Estimates, from a fitted model

Columns: ML-estimated Debye temperature [kelvin]; ML-estimated formation energy [eV per atom]; ML-estimated polycrystalline Young's modulus [GPa]; ML-estimated modulus of compression [GPa]
CuIr$_{2}$Te$_{3.45}$S$_{0.55}$ = 170 -0.29 72 85
CdCo$_{3}$Cl = 270 -0.29 100 94
TlSnGe$_{6}$Ru$_{3}$ = 310 -0.18 160 122
Ta$_{3.9}$Sb$_{0.1}$ = 260 -0.05 190 197
Ba0.59K0.41AsO3 = 310 -2.2 62 45.1
YbIrSi$_{3}$ = 310 -0.75 150 133
Zn$_{2}$SbH$_{3}$O$_{6}$ = 410 -1.5 100 85
CaCu$_{2}$As$_{2}$ = 280 -0.58 80 74
Tb$_{5}$CuGe$_{3}$ = 270 -0.8 110 74
Nd$_{4}$Cu$_{2}$O = 180 -0.9 54 58
Mn$_{12}$AgP$_{7}$Pd$_{3}$ = 340 -0.51 130 102
Nd$_{2}$Fe$_{12.8}$Cr$_{4.2}$ = 350 0.01 150 124
NaRu$_{3}$ = 340 0.25 190 171
Co$_{0.04}$Ta$_{0.96}$ = 250 -0.02 180 202
Ba$_{2}$Co$_{2}$Ca(SeO)$_{2}$ = 240 -1.9 90 61
Ce0.75La0.25 = 130 -0.07 33 21.3
Ce$_{2}$Al$_{15}$Rh$_{3}$ = 410 -0.60 160 102
Be$_{3}$ZnAgSb$_{3}$ = 290 -0.04 90 63
OsNiBi$_{3}$ = 150 0.07 67 64
ErV6Pt6 = 340 -0.57 230 222
BaNi$_{2}$Sb$_{2}$ (I4/mmm, No. 139) = 210 -0.60 63 55
TbGe0.3Si0.7Au (P6_3mc, hexagonal) = 290 -0.8 130 105
Ru$_{3}$Si$_{7}$ = 590 -0.45 270 193
LaCuPO = 350 -2.0 130 107